Predictions of a model fitted to DFT for materials that may not exist.

GaN/amorphous Al₀.₈Mg₀.₂O₀.₈₅P₀.₃₇ interface
functional: ML-r2SCAN with hybrid band edges
remark: a learned potential made the glass; this method failed a lab check
CBO (insulator − the semiconductor): 1.89 eV